# Machine-learning estimates for materials that may not exist

Q: What does ML-r2SCAN give for orthorhombic AuIr2Mg2 (space group Immm)?
A: The abs. cross section per particle volume (small sphere in water, 700–1350 nm) is 4.81 μm²/μm³.

Q: What does ML-r2SCAN give for cubic Rh19Pd2Al6Y3 (space group Pm-3m)?
A: The abs. cross section per particle volume (small sphere in water, 700–1350 nm) is 3.73 μm²/μm³.